Estimates only: a machine-learned model predicted what each named method would give, and no value below is a calculation or measurement. Some random noise has been added.

The entry for an extra Mo atom between lattice sites at the boundary between Ge(111) and a film of Cr (remark: an idealized interface) records the ML-predicted r2SCAN interfacial segregation energy (energy at the preferred interface site, taking the semiconductor interior as zero) as about -2.3 eV.
This section concerns Se at a site normally held by Si at the interface between ScRu (relaxed from COD 1523180) and Si(111) (remark: an idealized interface), whose interfacial segregation energy (energy at the preferred interface site, taking the semiconductor interior as zero) in ML-predicted r2SCAN is -2.42 eV.
Based on ML-predicted r2SCAN, the dopant segregation energy (best interface site relative to the semiconductor interior, negative if the interface is preferred) for substitutional Al at the interface that Ge(111) forms with PdSi (remark: an idealized interface) is estimated at about -0.7 eV.
For reference, the ML-predicted r2SCAN dopant segregation energy (positive if the dopant prefers the semiconductor interior to every interface site) for a single Zn atom replacing Si located at the SiGe(001)/amorphous Ti0.6Zn0.4O1.6 boundary (remark: an idealized interface; a learned potential made the glass) is about -0.5 eV.
ML-predicted r2SCAN puts the interface segregation energy (lowest-energy interface site minus semiconductor bulk site) for one C atom in an interstitial position in the interfacial region of SrGe/Si(110) (remark: an idealized interface) at about -2.41 eV.
